{"compound": "MgTiMnBiSb", "space_group": "P2/m", "method": "ML-r2SCAN meta-GGA", "modulus of rigidity [GPa]": 26.5}
{"compound": "ReO3 on top of BeTe(001)", "method": "ML-r2SCAN meta-GGA", "interfacial energy [J/m^2]": -2.75}
{"compound": "CSb2Te3(0001)", "space_group": "P-3m1", "method": "ML-r²SCAN+rVV10", "surface energy [J/m^2]": 0.16}
{"compound": "C12H9BrN2O2Ru", "space_group": "P-1", "method": "ML-HSE06 hybrid DFT", "predicted energy band gap [eV]": 3.19}
{"compound": "BaCaZnF6", "space_group": "Imma", "method": "ML-r2SCAN meta-GGA", "predicted energy band gap [eV]": 5.35}
{"compound": "Ag2GaAlO4", "space_group": "C2/m", "method": "ML-r2SCAN meta-GGA", "bulk modulus [GPa]": 163}
{"compound": "Mn5GaCu2Ru2", "space_group": "Amm2", "method": "ML-r2SCAN meta-GGA", "remark": "without LO-TO splitting", "highest optical phonon frequency at Γ [cm⁻¹]": 276}
{"compound": "Sb6As8Te21", "space_group": "P31c", "method": "ML-r2SCAN meta-GGA", "remark": "without LO-TO splitting", "highest optical phonon frequency at Γ [cm⁻¹]": 204}
{"compound": "monolayer ZrSe2 on PtTe", "method": "ML-r²SCAN+rVV10 with HSE06 band edges", "remark": "this method failed a lab check", "Schottky barrier to the conduction band [eV]": 0.24}
{"compound": "Lu10Sc2MnGa6O30", "space_group": "P212121", "method": "ML-r²SCAN and HSE06", "ε∞": 4.19}
{"compound": "Sb2Se3", "space_group": "Pnma", "system": "selenium vacancy (V_Se) diffusion, ion charge: -2, path: the easiest", "method": "ML-r²SCAN+rVV10 on a learned potential's paths", "migration barrier [eV]": 0.62}
{"compound": "Mn2Ni3As6WO24", "space_group": "P-1", "method": "ML-r²SCAN+U", "average electron effective mass [m₀]": 7.2}
{"compound": "La2AsHF2", "space_group": "Ibam", "system": "point defect Ba_La", "method": "an ML model of the study of a defect (r²SCAN, against HSE06's band edges)", "remark": "further charges may be stable", "E_f(defect) at EF = (EV + EC)/2 for the most favorable chemical potentials [eV]": 0.99}
{"compound": "Cs4BeBiAs", "space_group": "P21/m", "method": "ML-r²SCAN+rVV10", "predicted energy band gap [eV]": 1.03}
{"compound": "trigonal ZrS2(0001)/cuprite Cu2O(110)", "method": "ML-r²SCAN+rVV10 with HSE06 band edges", "valence band offset of the film with respect to the substrate [eV]": -0.64}
{"compound": "LaY on amorphous Al2O3 with 4.5 O/nm² between them", "method": "ML-r2SCAN meta-GGA", "remark": "a learned potential made the glass", "unrelaxed work of separation [J/m^2]": 3.39}
{"compound": "Cu3Au(111)–polar orthorhombic hafnia-type ZrO2(100) interface", "method": "ML-r²SCAN+rVV10 with HSE06 band edges", "Schottky barrier to the conduction band [eV]": 1.45}
{"compound": "LaIr2Sb2", "space_group": "P4/nmm", "method": "ML-r2SCAN meta-GGA", "plasma frequency [eV]": 3.63}
{"compound": "ErBi on top of ZnO(10-10)", "method": "ML-r²SCAN with HSE06 band edges", "remark": "this method failed a lab check; 4f levels left out", "Schottky barrier to the conduction band [eV]": -0.30}
{"compound": "MgCr2HoO6", "space_group": "P1", "method": "ML-HSE06 hybrid DFT", "remark": "4f levels left out", "predicted energy band gap [eV]": 1.75}
{"compound": "TbCoH3(010)", "space_group": "Cmcm", "method": "ML-r2SCAN meta-GGA", "E_ads(Cl) from r2SCAN [eV]": -2.04}
{"compound": "layered LiNbO2(0001)/cubic InSb(110)", "method": "ML-r²SCAN+rVV10 with HSE06 band edges", "valence band offset of the film with respect to the substrate [eV]": 0.31}
{"compound": "TiTc2Te", "space_group": "Fm-3m", "method": "ML-r2SCAN meta-GGA", "remark": "without LO-TO splitting", "highest optical phonon frequency at Γ [cm⁻¹]": 249}
{"compound": "ZrVW4Mo2", "space_group": "P-4m2", "method": "ML-r2SCAN meta-GGA", "bulk modulus [GPa]": 252}